At the ML-r²SCAN level, non-crystalline W–Fe–Cu–B (61 at.% W, 19 at.% Fe, 10 at.% Cu and 10 at.% B) (remark: a learned potential made the glass) shows an energy of formation from the elements of 0.32 eV atom⁻¹.
At the ML-r²SCAN+rVV10 level, amorphous Ge69W31 oxynitride with 76% N (remark: a learned potential made the glass) shows an energy of formation from the elements of -0.73 eV atom⁻¹.
At the ML-r²SCAN+rVV10 level, SrGeTiLaOx glass (Sr:Ge:Ti:La = 29:28:23:20) (remark: a learned potential made the glass) shows an energy of formation from the elements of -2.99 eV atom⁻¹.
At the ML-r²SCAN+rVV10 level, Sb–Se–S glass (49 at.% Sb, 28 at.% Se and 23 at.% S) (remark: a learned potential made the glass) shows an energy of formation from the elements of -0.14 eV atom⁻¹.